Surrogate-model predictions

| crystal | theory | remark | work of separation [J/m²] |
|---|---|---|---|
| α-Al (111) on top of triclinic In4Sn3O12 (001) | surrogate r2SCAN+rVV10 | this method failed a lab check: work of separation | 2.44 |
| tetragonal MnPd (110) on top of tetragonal AlInP2 (100) [zincblende (110)] | surrogate r2SCAN+rVV10 | this method failed a lab check: work of separation | 1.93 |
| CrSi2-type NbGe2 (10-10) on top of hexagonal TaS2 (0001) | surrogate r2SCAN+rVV10 | - | 1.63 |
| face-centered cubic Pd (110) on top of orthorhombic LiC (011) | surrogate r2SCAN+rVV10 | this method failed a lab check: work of separation | 2.01 |
| P42/mnm GeO2(100) on Pnnm CaCl2(110) | surrogate r2SCAN+rVV10 | - | 0.57 |
| L12 VRh3 (100) on top of orthorhombic perovskite NaMgF3 (010) | surrogate r2SCAN+rVV10 | this method failed a lab check: work of separation | 0.95 |
| monoclinic BiScO3 (010) on top of orthorhombic SrHfO3 (001) | surrogate r2SCAN+rVV10 | - | 2.25 |
| palmierite-type Ba3P2O8 (0001) on top of cubic SiC2N4 (111) | surrogate r2SCAN+rVV10 | - | 1.04 |